Learned estimates of DFT results for real and hypothetical materials:

Ni₂ZnSi (space group No. 123), (112) surface
functional: ML-DFT-r2SCAN
E_vac − E_F: 4.80 eV

Ba10Sr3Hf2Ga8Pd7 (space group R-3m)
functional: ML-DFT-r2SCAN
bulk modulus B: 27.7 GPa

amorphous Cu69Ti31
functional: ML-DFT-r2SCAN
remark: a learned potential made the glass
formation energy E_f: 0.01 eV atom⁻¹

Ba₂V₃Ni₄Rh₃O₁₈ (space group No. 15)
functional: ML-r²SCAN+U
bulk modulus B: 125 GPa

LaSbS3 (space group P21/m)
functional: ML-r²SCAN and r²SCAN+rVV10
electronic dielectric constant: 9.7

monolayer SnSe in contact with Al(100)
functional: ML-r²SCAN+rVV10
unrelaxed separation energy per unit area: 0.59 J m-2

Hg0.1875Mg0.8125Se/MgS0.5625Te0.4375 on Hg0.1875Mg0.8125Se(001)
functional: ML-HSE06 with spin–orbit coupling
remark: this method failed a lab check
electron barrier from Hg₀.₁₈₇₅Mg₀.₈₁₂₅Se into MgS₀.₅₆₂₅Te₀.₄₃₇₅: 0.98 eV

Ba₃RhS₄Br (space group No. 58)
functional: ML-r²SCAN+rVV10
remark: without LO-TO splitting
highest optical phonon frequency at Γ: 362 cm-1

a-Ga₀.₇₅Ba₀.₁₇Si₀.₀₈O₁.₄₆
functional: ML-DFT-r2SCAN
remark: a learned potential made the glass
DC dielectric constant: 10.8

Ba₇Sb₃O₂ (space group No. 139), (110) surface
functional: ML-r²SCAN+rVV10
surface energy: 0.48 J m-2

In₀.₂₅Al₀.₆₂₅Ga₀.₁₂₅As₀.₂₅P₀.₇₅–AlₓGa₁₋ₓAs (x = 0.75) heterointerface, coherently strained to (110)-oriented InP
functional: ML-HSE06 with spin–orbit coupling
remark: this method failed a lab check
hole barrier from In₀.₂₅Al₀.₆₂₅Ga₀.₁₂₅As₀.₂₅P₀.₇₅ into Al₀.₇₅Ga₀.₂₅As: -0.19 eV

Mg₈Ag₂Ga (space group No. 71), (001) surface
functional: ML-DFT-r2SCAN
surface energy: 0.81 J m-2